FrTi2Ru4Ge2 (I4/mmm, no. 139)
functional: ML-r²SCAN
estimated band gap: 0.00 eV

FeP12Pt2Au4 (Cc)
functional: ML-r²SCAN
shear modulus: 75 GPa

Hf3Zr2AlN5 (Pmn2_1, no. 31), (010) face
functional: ML-RPBE
adsorption energy of O by RPBE: -1.61 eV

C13H15ClMoO3 (P-1)
functional: ML-HSE
electronic permittivity: 3.00

Ba3P2 (P-3m1)
functional: ML-r²SCAN and r²SCAN+rVV10
electronic permittivity: 7.87

Co3NiZn5 (I4mm, no. 107), (105) face
functional: ML-r²SCAN
surface energy: 1.58 J/m2

Li2ZnGeSe4 (I-4)
functional: ML-r²SCAN
bulk modulus: 37.9 GPa

BaCa2AlAs3 (P2_1/c, no. 14)
functional: ML-r²SCAN
static permittivity: 17.5

SiAlON glass (25.6 at.% Si, 15.7 at.% Al, 26.4 at.% O and 32.3 at.% N)
functional: ML-r²SCAN with HSE06's shift
remark: a learned potential made the glass; this method failed a lab check
estimated Tauc gap: 5.03 eV

Al-terminated Ti2AlN(0001) (211 MAX type) with a Rh(111) overlayer
functional: ML-r²SCAN+rVV10
remark: this method failed a lab check
work of separation: 5.07 J/m²

C5H9N2O8Ga (C222_1, no. 20)
functional: ML-r²SCAN+rVV10
mean electron mass: 9.0 m_e

amorphous Al34Zr29Co27Y10 oxide
functional: ML-r²SCAN+rVV10
remark: a learned potential made the glass
Young's modulus: 129 GPa